{"compound": "Sn0.65625Ge0.34375/Si0.8125Ge0.1875 on Si(001)", "method": "ML-HSE06 + spin-orbit coupling", "remark": "this method failed a lab check", "electron barrier from the first layer into the second [eV]": -0.06}
{"compound": "In0.6875Ga0.3125As/In0.5625Al0.25Ga0.1875As heterojunction, coherently strained to (001)-oriented InP", "method": "ML-HSE06 + spin-orbit coupling", "remark": "this method failed a lab check", "electron barrier from the first layer into the second [eV]": 0.33}
{"compound": "In0.625Ga0.375As/In0.25Ga0.75As0.1875Sb0.8125 heterojunction, coherently strained to (001)-oriented InP", "method": "ML-HSE06 + spin-orbit coupling", "remark": "this method failed a lab check", "electron barrier from the first layer into the second [eV]": 0.65}
{"compound": "In0.5625Ga0.4375As/InAs0.9375Sb0.0625 heterojunction, coherently strained to (001)-oriented GaSb", "method": "ML-HSE06 + spin-orbit coupling", "remark": "this method failed a lab check", "electron barrier from the first layer into the second [eV]": -0.06}
{"compound": "In0.3125Al0.3125Ga0.375As0.4375Sb0.5625/In0.6875Al0.3125As0.625P0.375 heterojunction, coherently strained to (001)-oriented InP", "method": "ML-HSE06 + spin-orbit coupling", "remark": "this method failed a lab check", "electron barrier from the first layer into the second [eV]": -0.27}
{"compound": "In0.1875Ga0.8125As0.6875Sb0.3125/In0.375Ga0.625As heterojunction, coherently strained to (001)-oriented InP", "method": "ML-HSE06 + spin-orbit coupling", "remark": "this method failed a lab check", "electron barrier from the first layer into the second [eV]": -0.22}
{"compound": "Al0.5Ga0.5As/In0.0625Al0.625Ga0.3125As0.4375Sb0.5625 heterojunction, coherently strained to (001)-oriented GaAs0.75P0.25", "method": "ML-HSE06 + spin-orbit coupling", "remark": "this method failed a lab check", "electron barrier from the first layer into the second [eV]": -0.26}
{"compound": "Zn0.9375Mg0.0625S/Hg0.125Zn0.875S heterojunction, coherently strained to (001)-oriented In0.125Ga0.875As", "method": "ML-HSE06 + spin-orbit coupling", "remark": "this method failed a lab check", "electron barrier from the first layer into the second [eV]": -0.36}
{"compound": "InAs0.0625P0.9375/In0.9375Al0.0625As0.4375P0.5625 heterojunction, coherently strained to (001)-oriented Zn0.375Cd0.625Se", "method": "ML-HSE06 + spin-orbit coupling", "remark": "this method failed a lab check", "electron barrier from the first layer into the second [eV]": -0.09}
{"compound": "Ge/InAs0.25P0.75 heterojunction, coherently strained to (110)-oriented In0.1875Ga0.8125As", "method": "ML-HSE06 + spin-orbit coupling", "remark": "this method failed a lab check", "electron barrier from the first layer into the second [eV]": 0.05}
{"compound": "InP/Hg0.25Zn0.5Cd0.25Se heterojunction, coherently strained to (110)-oriented InP", "method": "ML-HSE06 + spin-orbit coupling", "remark": "this method failed a lab check", "electron barrier from the first layer into the second [eV]": -0.35}
{"compound": "GaAs0.125Sb0.875/InP heterojunction, coherently strained to (001)-oriented GaP0.25Sb0.75", "method": "ML-HSE06 + spin-orbit coupling", "remark": "this method failed a lab check", "electron barrier from the first layer into the second [eV]": -0.38}